A fitted model's guesses for known or invented materials.

According to an ML model of the study of adsorption in HSE06+D4 (starting from r²SCAN's structures), a (01-11) slab of NiPt2Ga2 (P-3m1) has an adsorption energy of hydrogen from HSE06 with the D4 dispersion correction of -0.53 eV.
According to ML-r2SCAN, ScZrTa3O11 (C2) has a modulus of rigidity of 78 GPa.